Estimates, from a fitted model

For each compound: ML-estimated band gap [eV]; ML-estimated ΔH_f [eV per atom]; ML-estimated atomic volume [Å³]; ML-estimated hardness [GPa]
SnTe9 (tin telluride), 0.43 -0.07 33 0.78
tetragonal Lu0.32Yb0.68VO4 (lutetium ytterbium vanadium oxide) (No. 141), 3.67 -3.15 12.9 7.9
monoclinic Y0.8Er4.2S7 (yttrium erbium sulfide) (No. 12), 2.32 -2.33 23 3.7
SrTb2Ta2Br9 (strontium terbium tantalum bromide), 1.63 -1.71 30 1.5
Cs4BaTa3Te7, 0.90 -0.94 39 1.6
Sr2CO3F2, 6.34 -3.13 13.3 2.8
P0.99Sb0.01, 0.37 -0.02 19.9 3.9
KSb(CrO4)2, 1.93 -1.81 15.7 4.1